Note: every value here is a machine-learned estimate of the named method's result; none was calculated or measured. Some random noise has been added.

If you need the binding energy (positive if they attract) (between neutral defects) for the (Sb_In + F_As) complex in CuAu-I ordered In0.5Ga0.5As (an ordered alloy), ML-predicted HSE gives 1.3 eV.
Modelling Pt3Sn(111)/rock salt-type TiC(001) with Cl at an areal density of 2.1 nm^-2 between film and substrate (remark: this method has passed no lab check, and failed one on pairs that react) with ML-predicted r²SCAN+rVV10, one finds that the work of separation (relaxed, with the impurity staying on whichever surface gives the lower energy) is 1.3 J/m2.
For a single vanadium interstitial sitting between the ScB12 film and the Si(001) surface (remark: an idealized interface), we find the ML-predicted r²SCAN best-site segregation energy to be -2.65 eV.
Next is the Li/SiGe(110) interface with the C_Si substitutional defect (remark: an idealized interface), where ML-predicted r²SCAN puts the segregation energy at about -0.8 eV.
When the Sb_Si–Ru_i center in zincblende Si0.5Ge0.5 (ordered arrangement of the alloy atoms) is treated with ML-predicted HSE, the binding energy (positive if they attract) (between neutral defects) is 0.4 eV.
For the F interstitial at the interface of Si(111) with an overlayer of Hf5Si3 (Mn5Si3 type) (remark: an idealized interface), the bulk-to-interface transfer energy (dopant energy at the best interface site minus that in the semiconductor) at the ML-predicted r²SCAN level of theory is -0.85 eV.
For the binding energy E_b (positive = bound) for neutral defects for a hafnium interstitial defect next to a chromium interstitial defect (Hf_i–Cr_i) in zinc-blende SiGe (modeled as an ordered alloy), the ML-predicted HSE value is 1.1 eV.
Here the E_b (positive = bound) for neutral pair from neutral constituents for interstitial F next to interstitial Ru in zinc-blende InP (F-43m) is given by ML-predicted HSE as 0.9 eV.
The ML-predicted r²SCAN+rVV10 number for the work of separation (relaxed separated slabs minus the joined interface, per unit area, with the impurity on its preferred side) of In(101) on B-terminated CuAl2-type Mo2B(001) with Cr at 7.6 atoms per nm² between them (remark: this method has passed no lab check, and failed one on pairs that react) is 3.0 J/m2.
For the Zr2Si/SiGe(110) heterointerface hosting an interstitial Cl atom (remark: an idealized interface), we find the ML-predicted r²SCAN dopant segregation energy (best interface site relative to the semiconductor interior, negative if the interface is preferred) to be -2.68 eV.
For the pairing energy for neutral pair from neutral constituents (> 0 is attractive) of the vacancy-antimony pair (V_O–Sb_O) in InGaZnO₄ (IGZO) (P2/m, No. 10, alloy with ordered site occupancy), ML-predicted HSE yields 1.8 eV.
For a system consisting of RuAl(110) in contact with CrB-type TaB(111) across an interface containing 0.38 ML of N (remark: not checked against measurements), the ML-predicted r²SCAN relaxed separation work (lower of the values for leaving the impurity on the film or on the substrate) is about 2.7 J/m2.
Here the best-site segregation energy (interface minus semiconductor interior) for As on a host lattice site at the buried interface of VGe2 (CrSi2 type)-covered SiGe(001) (remark: an idealized interface) is given by ML-predicted r²SCAN as -0.99 eV.
We report the ML-predicted HSE binding energy (positive if they attract) (between neutral defects) for a ruthenium–calcium defect pair (Ruᵢ–Ca_Si) in elemental silicon as 2.78 eV.
